Estimated by a model fitted to DFT

With surrogate HSE06, we obtain for a Sn–Fe defect pair (Sn<sub>Si</sub>–Fe<sub>i</sub>) in alpha-quartz silicon dioxide (#154) (remark: shallow levels aren't counted) a transition level ε(1-/2-) measured from the VBM of 7.42 eV.